Q: What does ML-r2SCAN+rVV10 with HSE06 band edges give for Ni (111) on top of KTaO$_3$ (110)?
A: The Φ$_{Bn}$ is -0.20 eV.

Q: What does ML-r2SCAN+rVV10 with HSE06 band edges give for CuAu (101) on top of YAlO$_3$ (010)?
A: The Φ$_{Bn}$ is 4.32 eV.

Task: estimate the ML-r2SCAN+rVV10 result for the (21-31) facet of Rh-Ni-Hf compound Rh$_2$NiHf$_3$ (R-3m).
Answer: vacuum work function 3.83 eV

Task: estimate the ML-r2SCAN+rVV10 result for tetragonal BaAu$_2$O$_4$ (112) covered by trirutile MgTa$_2$O$_6$ (101) (remark: this method failed a lab check).
Answer: work of interfacial separation 1.95 J/m^2

Task: estimate the ML-r2SCAN+rVV10 result for a Tl (10-10) contact to 1L BiOI.
Answer: unrelaxed separation energy per unit area 0.32 J/m^2

Q: What does ML-r2SCAN with HSE06 band edges give for a La$_5$Si$_3$/AlAs (001) stack (remark: this method failed a lab check)?
A: The Φ$_{Bn}$ is 0.44 eV.

Task: estimate the ML-r2SCAN on a learned potential's paths result for $\mathrm{Vac_{Ag}}$ migration in Ag-Sn compound Ag$_3$Sn (Pmmn) (path: the easiest).
Answer: migration energy ΔE$_m$ 0.37 eV

Q: What does ML-r2SCAN with HSE06 band edges give for a F dopant on a Se site in platinum tin selenide (PtSnSe) (Pca2$_1$) (in the growth that favours it most) (remark: further charges may be stable)?
A: The defect formation energy E^f for a mid-gap Fermi level is 1.06 eV.